Machine-learning estimates, not calculations

HfO2, N_O + V_O complex with charge +1, polar orthorhombic
functional: ML-estimated r2SCAN
energy barrier for diffusion (excluding formation): 1.41 eV

In2O3, C interstitial carrying total charge +2, bixbyite
functional: estimated r2SCAN
kinetic barrier to long-range diffusion: 1.45 eV

SiC (F-43m), As hopping via vacancies, 3C, on C's site, paired with a vacancy of C, charge -1
functional: ML-r2SCAN
migration barrier: 4.37 eV

GaN (P63mc), mobile interstitial I in charge state +1, wurtzite
functional: ML-HSE06
hopping barrier for long-range diffusion: 1.28 eV

ZrO2 (P21/c), interstitial Ba diffusion, monoclinic, charge +2
functional: estimated r2SCAN
migration barrier: 2.29 eV

Si, Ni interstitial in charge state +1, diamond-cubic
functional: surrogate HSE06
migration energy: 0.22 eV

zinc-blende CdTe, vacancy-mediated Se_Te (V_Te partner), q = -2
functional: surrogate HSE06
activation energy for migration: 1.88 eV

Si2N2O (Cmc21), Cl_N with a neighbouring V_N, q = +1, orthorhombic
functional: ML-estimated HSE06
migration barrier: 4.98 eV

AlN (P63mc), O_N-V_N pair in charge state +4, wurtzite
functional: ML-estimated r2SCAN
hopping barrier for long-range diffusion: 2.46 eV

GaAs, Re_Ga–V_Ga complex, q = +1, zinc-blende
functional: ML-estimated HSE06
migration barrier: 2.37 eV

AlAs (F-43m), Ta migration by the interstitial mechanism, zinc-blende, charge +2
functional: ML-estimated HSE06
rate-limiting migration barrier: 2.02 eV

Al2O3, mobile interstitial Cr carrying total charge +1, θ-phase
functional: surrogate r2SCAN
migration enthalpy: 0.41 eV

GaSb (F-43m), Sr substituting Ga and migrating via a Ga vacancy carrying total charge -4, zinc-blende
functional: surrogate r2SCAN
kinetic barrier to long-range diffusion: 2.25 eV

β-Ga2O3, -2 state of Te on interstitial sites
functional: estimated HSE06
migration barrier: 0.93 eV

CaF2 (Fm-3m), As migration by the interstitial mechanism, fluorite-type, charge -1
functional: ML-HSE06
migration barrier: 0.62 eV

BAs (F-43m), C_B with a neighbouring V_B, q = 0, zinc-blende
functional: estimated HSE06
migration barrier: 3.72 eV

GeO2 (P3121), Pt_i(+1), α-quartz
functional: estimated r2SCAN
migration barrier: 0.75 eV

NiSi (Pnma), B migration by the vacancy mechanism, orthorhombic, on Ni's site, paired with a vacancy of Ni
functional: surrogate r2SCAN
long-range migration barrier: 1.92 eV

SnO2 (P42/mnm), Ge migration by the interstitial mechanism, rutile, charge +4
functional: ML-HSE06
migration energy: 0.43 eV

Ag (Fm-3m), Mo on Ag moving with a neighbouring V_Ag, fcc
functional: surrogate r2SCAN
rate-limiting migration barrier: 0.71 eV

MgO (Fm-3m), Cl on the O site paired with a O vacancy [+1], rock-salt
functional: ML-HSE06
migration energy: 4.66 eV

WSe2, interstitial Pt atoms [+1], bulk 2H
functional: ML-r2SCAN
kinetic barrier to long-range diffusion: 1 eV

GaP, Ni on the Ga site paired with a Ga vacancy in charge state -2, zinc-blende
functional: ML-predicted r2SCAN
rate-limiting migration barrier: 2.19 eV

Cu2O (Pn-3m), +3 state of the Ti interstitial, cuprite
functional: estimated r2SCAN
migration barrier: 0.73 eV

hafnon, HfSiO4, mobile interstitial Mn in the 0 charge state
functional: ML-estimated r2SCAN
kinetic barrier to long-range diffusion: 0.58 eV

ZnSe (F-43m), Mo migration by the vacancy mechanism, zinc-blende, on Zn's site, paired with a vacancy of Zn, charge -2
functional: ML-predicted r2SCAN
energy barrier for diffusion (excluding formation): 1.56 eV

TaN, In on N moving with a neighbouring V_N, WC-type
functional: ML-estimated r2SCAN
migration barrier: 5.43 eV

fluorite-type NiSi2, F_int
functional: ML-predicted r2SCAN
kinetic barrier to long-range diffusion: 0.64 eV

Au, Ge_Au–V_Au complex, fcc
functional: estimated r2SCAN
activation energy for migration: 0.3 eV

rock-salt TaC, substitutional Pd on the C sublattice diffusing with a C vacancy
functional: ML-estimated r2SCAN
migration barrier: 3.91 eV

SiGe (F-43m), Co_int [0], ordered zinc-blende
functional: surrogate r2SCAN
hopping barrier for long-range diffusion: 0.42 eV

TiSi2 (Fddd), Pt_Si–V_Si pair, C54
functional: estimated r2SCAN
migration barrier: 1.36 eV